According to ML-DFT (r2SCAN), Au8Ti3ScCa4 [I-4, tetragonal] has a predicted band gap including spin-orbit coupling of 0.00 eV.
According to ML-DFT (r2SCAN), VCsTeO6 [Imma, orthorhombic] has a predicted band gap including spin-orbit coupling of 1.77 eV.